Within ML-r2SCAN+rVV10, amorphous Si₀.₆₇Mg₀.₃₃O₀.₇₈₃N₀.₅₉₁ (remark: a learned potential made the glass) is found to have an elastic modulus of 146 GPa.

Within ML-r2SCAN+rVV10, amorphous 57WO₃·43ZnO (remark: a learned potential made the glass) is found to have an elastic modulus of 46 GPa.

Within ML-r2SCAN+rVV10, amorphous As₂₃Sb₃₄Se₃₇S₆ (remark: a learned potential made the glass) is found to have an elastic modulus of 21 GPa.

amorphous Si₀.₈₈La₀.₁₂O₁.₄₈₄N₀.₃₀₄ was studied in ML-r2SCAN+rVV10 (remark: a learned potential made the glass), where its elastic modulus equals 88 GPa.

amorphous In64La36 oxide was studied in ML-r2SCAN+rVV10 (remark: a learned potential made the glass), where its elastic modulus equals 91 GPa.

Within ML-r2SCAN+rVV10, amorphous 54.5MgO·40.8CaO·4.7Lu₂O₃ (remark: a learned potential made the glass) is found to have an elastic modulus of 95 GPa.

Within ML-r2SCAN+rVV10, amorphous Sb₃₆P₅₂Se₁₂ (remark: a learned potential made the glass) is found to have an elastic modulus of 32 GPa.

amorphous 38.9Al₂O₃·33.3SiO₂·27.8CaO was studied in ML-r2SCAN+rVV10 (remark: a learned potential made the glass), where its elastic modulus equals 98 GPa.

amorphous In₆Si₁₃Se₈₁ was studied in ML-r2SCAN+rVV10 (remark: a learned potential made the glass), where its elastic modulus equals 14 GPa.

Within ML-r2SCAN+rVV10, amorphous Ag₆Te₅₇Se₃₇ (remark: a learned potential made the glass) is found to have an elastic modulus of 21 GPa.

Within ML-r2SCAN+rVV10, amorphous (ZrO₂)₀.₆(GeO₂)₀.₄ (remark: a learned potential made the glass) is found to have an elastic modulus of 107 GPa.

amorphous (SiO₂)₀.₉₆(TeO₂)₀.₀₄ was studied in ML-r2SCAN+rVV10 (remark: a learned potential made the glass), where its elastic modulus equals 65 GPa.

amorphous 56.3SiO₂·19.8P₂O₅·24SrO was studied in ML-r2SCAN+rVV10 (remark: a learned potential made the glass), where its elastic modulus equals 52 GPa.

Within ML-r2SCAN+rVV10, amorphous Si63Y37 oxynitride with 50% N (remark: a learned potential made the glass) is found to have an elastic modulus of 135 GPa.

amorphous Fe74N21Zr5 was studied in ML-r2SCAN (remark: a learned potential made the glass; the modulus is about 15% above a fully relaxed glass's), where its elastic modulus equals 150 GPa.

Within ML-r2SCAN, Ni₅₀Ga₂₅Si₂₅ glass (remark: a learned potential made the glass; the modulus is about 15% above a fully relaxed glass's) is found to have an elastic modulus of 129 GPa.

Within ML-r2SCAN+rVV10, amorphous 68.9SnO₂·10.2In₂O₃·18.1HfO₂·2.8Ga₂O₃ (remark: a learned potential made the glass) is found to have an elastic modulus of 129 GPa.

Fe₇₆Ta₃B₂₁ glass was studied in ML-r2SCAN (remark: a learned potential made the glass; the modulus is about 15% above a fully relaxed glass's), where its elastic modulus equals 178 GPa.

amorphous Ta96Lu4 oxide was studied in ML-r2SCAN+rVV10 (remark: a learned potential made the glass), where its elastic modulus equals 92 GPa.

amorphous Ga₁₀In₇Te₈₃ was studied in ML-r2SCAN+rVV10 (remark: a learned potential made the glass), where its elastic modulus equals 21 GPa.

Within ML-r2SCAN+rVV10, amorphous 45.2SiO₂·19Al₂O₃·35.7HfO₂ (remark: a learned potential made the glass) is found to have an elastic modulus of 104 GPa.

amorphous Sb₉Te₂₇Se₆₄ was studied in ML-r2SCAN+rVV10 (remark: a learned potential made the glass), where its elastic modulus equals 16 GPa.

Within ML-r2SCAN+rVV10, amorphous 50Ga₂O₃·36.1SiO₂·13.9In₂O₃ (remark: a learned potential made the glass) is found to have an elastic modulus of 99 GPa.

amorphous 59.2HfO₂·21.8Y₂O₃·16.9Ta₂O₅·2.1La₂O₃ was studied in ML-r2SCAN+rVV10 (remark: a learned potential made the glass), where its elastic modulus equals 123 GPa.